Surrogate-model predictions for materials that may not exist:

formula & symmetry & theory & predicted band gap [eV] \\
\hline
TlSnS2O8 & R-3, #148 & ML-DFT-r2SCAN & 0.37 \\
RhSr4Te6Ge6 & Im-3m, #229 & ML-revTPSS & 0.00 \\
ZnTiZr4 & P4/mmm, #123 & ML-DFT-r2SCAN & 0.00 \\
Sn3Cs2Br8 & C2/m, #12 & ML-r2SCAN+rVV10 & 2.71 \\
In12Pa3Y2Ge & Immm, #71 & ML-DFT-r2SCAN & 0.00 \\
Pb2Mn & P6222, #180 & ML-DFT (LDA) & 0.00 \\
Zr2Hf2ClO & P21/c, #14 & ML-r2SCAN+rVV10 & 0.00 \\
V2Ta4Zr6Hf9 & P31m, #157 & ML-DFT-r2SCAN & 0.00 \\